Estimates for ideal, clean interfaces

{"compound": "monoclinic TaSb2(20-1)/A15 Nb3Au(100)", "method": "ML-predicted r2SCAN+rVV10", "work of separation [J/m²]": 2.7}
{"compound": "tetragonal BiOBr(001)/cubic PbSe(100)", "method": "ML-predicted r2SCAN+rVV10", "work of separation [J/m²]": 0.3}
{"compound": "Fd-3m ZnAl2O4(110) on Pm-3m CsCl(110)", "method": "ML-predicted r2SCAN+rVV10", "work of separation [J/m²]": 0.6}
{"compound": "fcc Cu(100)/tetragonal Nb5Si3(110)", "method": "ML-predicted r2SCAN+rVV10", "work of separation [J/m²]": 3.6}
{"compound": "Fm-3m ZrO2(111) on 6H SiC(0001)A", "method": "ML-predicted r2SCAN+rVV10", "work of separation [J/m²]": 3.3}
{"compound": "body-centered cubic Li(110)/tetragonal Zr2Ni(110)", "method": "ML-predicted r2SCAN+rVV10", "work of separation [J/m²]": 1.9}
{"compound": "hexagonal Pm(0001)/tetragonal Zr2Ni(101)", "method": "ML-predicted r2SCAN+rVV10", "work of separation [J/m²]": 2.8}
{"compound": "orthorhombic Y4C5(100)/tetragonal CaHCl(001)", "method": "ML-predicted r2SCAN+rVV10", "remark": "this method failed a lab check: work of separation", "work of separation [J/m²]": 0.4}
{"compound": "P63/mmc Ta4AlC3(0001) on Fddd RuAl2(001)", "method": "ML-predicted r2SCAN+rVV10", "remark": "this method failed a lab check: work of separation", "work of separation [J/m²]": 4.4}
{"compound": "cubic LaZn(111)/Cu3Au-type NbIr3(100)", "method": "ML-predicted r2SCAN+rVV10", "work of separation [J/m²]": 4}
{"compound": "cubic Yb(100)/matlockite-type PbBrF(001)", "method": "ML-predicted r2SCAN+rVV10", "remark": "this method failed a lab check: work of separation", "work of separation [J/m²]": 0.5}
{"compound": "orthorhombic CoGe2(111)/orthorhombic CuTe(001)", "method": "ML-predicted r2SCAN+rVV10", "work of separation [J/m²]": 0.5}
{"compound": "Pmmn Cu3Al(001) on P63/mmc SrCuAs(0001)", "method": "ML-predicted r2SCAN+rVV10", "remark": "this method failed a lab check: work of separation", "work of separation [J/m²]": 1.1}
{"compound": "Pm-3m TiTc(100) on Pmc21 AlGaN2(010) [wurtzite (10-10)]", "method": "ML-predicted r2SCAN+rVV10", "remark": "this method failed a lab check: work of separation", "work of separation [J/m²]": 2.7}
{"compound": "Ce(001) on B-terminated MgB2(10−14) (aluminium diboride structure)", "method": "ML-predicted r2SCAN+rVV10", "remark": "this method has passed no lab check, and failed one on pairs that react", "work of separation [J/m²]": 2.6}
{"compound": "hexagonal Ti(10-10)/hexagonal Be(10-11)", "method": "ML-predicted r2SCAN+rVV10", "work of separation [J/m²]": 3.8}
{"compound": "Fd-3m LiGa(100) on Fmmm Cs2P3(001)", "method": "ML-predicted r2SCAN+rVV10", "remark": "this method failed a lab check: work of separation", "work of separation [J/m²]": 0.3}
{"compound": "Sr(111) on SrMoO4(001) (scheelite structure)", "method": "ML-predicted r2SCAN+rVV10", "remark": "this method failed a lab check: a work of adhesion's change between two substrates", "work of separation [J/m²]": 0.9}
{"compound": "cubic HoTe(100)/cubic K2Se(110)", "method": "ML-predicted r2SCAN+rVV10", "remark": "this method failed a lab check: work of separation", "work of separation [J/m²]": 0.4}
{"compound": "cubic perovskite KTaO3(110)/cubic GaAs(110)", "method": "ML-predicted r2SCAN+rVV10", "work of separation [J/m²]": 1.1}
{"compound": "Ti(0001) on NiGe(210) (MnP structure)", "method": "ML-predicted r2SCAN+rVV10", "remark": "this method has passed no lab check, and failed one on pairs that react", "work of separation [J/m²]": 3.8}
{"compound": "benitoite-type BaTiSi3O9(0001)/hexagonal GaN(0001)A", "method": "ML-predicted r2SCAN+rVV10", "work of separation [J/m²]": 2.5}
{"compound": "Cmc21 BaMgF4(010) on Fm-3m NaCl(100)", "method": "ML-predicted r2SCAN+rVV10", "work of separation [J/m²]": 0.5}
{"compound": "hexagonal NbSe2(0001)/orthorhombic RbO(011)", "method": "ML-predicted r2SCAN+rVV10", "remark": "this method failed a lab check: work of separation", "work of separation [J/m²]": 0.5}
{"compound": "hexagonal YSi2(11-20)/hexagonal MoC(10-10)", "method": "ML-predicted r2SCAN+rVV10", "work of separation [J/m²]": 2.7}
{"compound": "Fm-3m LuS(100) on P63mc ZnO(10-10)", "method": "ML-predicted r2SCAN+rVV10", "remark": "this method failed a lab check: work of separation", "work of separation [J/m²]": 1.7}
{"compound": "B1 TbTe(100)/B3 AlSb(100)", "method": "ML-predicted r2SCAN+rVV10", "remark": "this method failed a lab check: work of separation", "work of separation [J/m²]": 1.1}
{"compound": "cubic RuAl(110)/B32 LiGa(100)", "method": "ML-predicted r2SCAN+rVV10", "work of separation [J/m²]": 2.6}
{"compound": "monoclinic Ba3As14(010)/cubic VFeSb(110)", "method": "ML-predicted r2SCAN+rVV10", "work of separation [J/m²]": 1.9}
{"compound": "R-3 CaPdF6(10-11) on R-3c InF3(10-11)", "method": "ML-predicted r2SCAN+rVV10", "work of separation [J/m²]": 0.9}
{"compound": "trigonal NiTe2(0001)/3C-Ag(100)", "method": "ML-predicted r2SCAN+rVV10", "work of separation [J/m²]": 1.2}
{"compound": "tetragonal MoO2(100)/tetragonal Ti5Se4(100)", "method": "ML-predicted r2SCAN+rVV10", "work of separation [J/m²]": 1.7}